Ge41Se33Sb19Ga7 glass by ML-r2SCAN+D3 (remark: a learned potential made the glass) → predicted electronic gap not counting tail states 1.2 eV
SiO2-MgO-Al2O3 glass (molar ratio 69.8:24.3:5.8) by ML-r²SCAN (remark: a learned potential made the glass) → predicted band gap including tail states 4.5 eV